Predictions of a model fitted to DFT for real and hypothetical materials.

Q: What does ML-r²SCAN give for the interface between Al3Co and silica (remark: a learned potential made the glass)?
A: The unrelaxed work of separation is 0.60 J/m².

Q: What does ML-r²SCAN give for the interface between largely disordered PtTl and zirconia (remark: a learned potential made the glass)?
A: The unrelaxed work of separation is 0.54 J/m².

Q: What does ML-r²SCAN give for the interface between BaY and zirconia (remark: a learned potential made the glass)?
A: The unrelaxed work of separation is 3.31 J/m².

Q: What does ML-r²SCAN give for the interface between crystalline PtW and hafnium oxide, with 4.5 O/nm² at the interface (remark: a learned potential made the glass)?
A: The unrelaxed work of separation is 2.92 J/m².

Task: estimate the ML-r²SCAN result for the interface between AlSn and alumina, with 4.5 O/nm² at the interface (remark: a learned potential made the glass).
Answer: unrelaxed work of separation 2.51 J/m²

Task: estimate the ML-r²SCAN result for the interface between largely disordered AlMg and alumina, with 7 O/nm² at the interface (remark: a learned potential made the glass).
Answer: unrelaxed work of separation 3.09 J/m²

Q: What does ML-r²SCAN give for crystalline Nb3HfC4 on amorphous HfO2 (remark: a learned potential made the glass)?
A: The unrelaxed work of separation is 1.76 J/m².

Task: estimate the ML-r²SCAN result for the interface between largely disordered ReY and hafnium oxide (remark: a learned potential made the glass).
Answer: unrelaxed work of separation 4.24 J/m²

Task: estimate the ML-r²SCAN result for crystalline Al3Tc on amorphous Al2O3 with 7 O/nm² between them (remark: a learned potential made the glass).
Answer: unrelaxed work of separation 2.39 J/m²

Task: estimate the ML-r²SCAN result for the interface between IrRe and silica (remark: a learned potential made the glass).
Answer: unrelaxed work of separation 0.83 J/m²

Task: estimate the ML-r²SCAN result for the interface between Bi3Tc and silica (remark: a learned potential made the glass).
Answer: unrelaxed work of separation 0.04 J/m²

Q: What does ML-r²SCAN give for crystalline TiZrC2 on amorphous HfO2 with 2 O/nm² between them (remark: a learned potential made the glass)?
A: The unrelaxed work of separation is 3.87 J/m².

Task: estimate the ML-r²SCAN result for Pb3Sr on amorphous HfSiO4 (remark: a learned potential made the glass).
Answer: unrelaxed work of separation 1.19 J/m²

Q: What does ML-r²SCAN give for the interface between hafnium and hafnium silicate, with 4.5 O/nm² at the interface (remark: a learned potential made the glass)?
A: The unrelaxed work of separation is 2.36 J/m².

Q: What does ML-r²SCAN give for the interface between RhTl and hafnium oxide (remark: a learned potential made the glass)?
A: The unrelaxed work of separation is 0.34 J/m².

Task: estimate the ML-r²SCAN result for crystalline Hf3PdN4 on amorphous ZrO2 with 7 O/nm² between them (remark: a learned potential made the glass).
Answer: unrelaxed work of separation 4.89 J/m²